## tetragonal intermetallic Sr₂CuFe₃Ga₄ (space group P4̄m2, No. 115)
ML-DFT (r2SCAN) results
Drude plasma frequency: 2.31 eV

## Ca2LaZn (space group P4mm)
ML-DFT (r2SCAN) results
Drude plasma frequency: 2.28 eV

## SrCrSn3 (space group I4mm)
ML-DFT (r2SCAN) results
Drude plasma frequency: 3.39 eV

## orthorhombic Au₄La₃PtSc₂Sr (space group Amm2, No. 38)
ML-DFT (r2SCAN) results
Drude plasma frequency: 2.69 eV

## cubic intermetallic CoPdCuSn (space group F4̄3m, No. 216)
ML-DFT (r2SCAN) results
Drude plasma frequency: 5.45 eV

## orthorhombic intermetallic La₂Ag₅Al₅ (space group Amm2, No. 38)
ML-DFT (r2SCAN) results
Drude plasma frequency: 3.10 eV

## SrGa (space group Cmcm)
ML-DFT (r2SCAN) results
Drude plasma frequency: 3.22 eV

## tetragonal PPd₅Sb (space group P4/mmm, No. 123)
ML-DFT (r2SCAN) results
Drude plasma frequency: 4.66 eV

## rhombohedral BiSnTe₂ (space group R3m, No. 160)
ML-DFT (r2SCAN) results
Drude plasma frequency: 5.44 eV

## orthorhombic intermetallic PdTiMn (space group Imma, No. 74)
ML-DFT (r2SCAN) results
Drude plasma frequency: 2.84 eV

## orthorhombic intermetallic Ba₃SrMg₃ (space group Cmmm, No. 65)
ML-DFT (r2SCAN) results
Drude plasma frequency: 2.33 eV

## monoclinic intermetallic CaAu₆Pb (space group C2, No. 5)
ML-DFT (r2SCAN) results
Drude plasma frequency: 4.29 eV

## monoclinic Ag₆Si₅Y (space group P2/m, No. 10)
ML-DFT (r2SCAN) results
Drude plasma frequency: 3.96 eV

## CoRhAs6 (space group C2/m)
ML-DFT (r2SCAN) results
Drude plasma frequency: 0.56 eV

## Mn2CoRhAs2 (space group Pm)
ML-DFT (r2SCAN) results
Drude plasma frequency: 2.46 eV

## orthorhombic CCr₂Si₂Yb (space group Pmm2, No. 25)
ML-DFT (r2SCAN) results
Drude plasma frequency: 1.85 eV

## orthorhombic F₅I₂S₃V₅ (space group Immm, No. 71)
ML-DFT (r2SCAN) results
Drude plasma frequency: 1.17 eV

## tetragonal intermetallic HfW₂ (space group I4/mcm, No. 140)
ML-DFT (r2SCAN) results
Drude plasma frequency: 4.84 eV

## orthorhombic intermetallic SrNi₄Ir (space group Pmma, No. 51)
ML-DFT (r2SCAN) results
Drude plasma frequency: 3.07 eV

## trigonal TaB₆ (tantalum boride) (space group P3̄m1, No. 164)
ML-DFT (r2SCAN) results
Drude plasma frequency: 5.94 eV

## cubic intermetallic Zn₃Ga₄ (space group Ia3̄d, No. 230)
ML-DFT (r2SCAN) results
Drude plasma frequency: 9.49 eV

## monoclinic intermetallic Sc₂Ni₂Cu (space group C2/c, No. 15)
ML-DFT (r2SCAN) results
Drude plasma frequency: 2.96 eV

## orthorhombic Lu₃O₇Te (space group Cmcm, No. 63)
ML-DFT (r2SCAN) results
Drude plasma frequency: 1.59 eV

## monoclinic intermetallic La₈Ni₂Ru (space group C2/m, No. 12)
ML-DFT (r2SCAN) results
Drude plasma frequency: 2.27 eV

## TiCoSb2Mo2P4Pd (space group Amm2)
ML-DFT (r2SCAN) results
Drude plasma frequency: 2.46 eV

## tetragonal B₂Ge₂OU (space group I4/mmm, No. 139)
ML-DFT (r2SCAN) results
Drude plasma frequency: 2.12 eV

## TaInTe3Pd5 (space group P4/mmm)
ML-DFT (r2SCAN) results
Drude plasma frequency: 3.14 eV

## rhombohedral intermetallic Yb₂Ga₄CoPt (space group R3̄m, No. 166)
ML-DFT (r2SCAN) results
Drude plasma frequency: 2.68 eV

## orthorhombic Hf₃Mn₈Pd₈Se (hafnium manganese palladium selenide) (space group Fmm2, No. 42)
ML-DFT (r2SCAN) results
Drude plasma frequency: 1.95 eV

## hexagonal Ti₆RhAs₂ (titanium rhodium arsenide) (space group P6̄2m, No. 189)
ML-DFT (r2SCAN) results
Drude plasma frequency: 2.81 eV

## K2BaTe (space group I4/mmm)
ML-r²SCAN+rVV10 results
Drude plasma frequency: 2.09 eV

## triclinic intermetallic Ti₁₀Cu₃Re₂Pd₆ (space group P1̄, No. 2)
ML-DFT (r2SCAN) results
Drude plasma frequency: 2.34 eV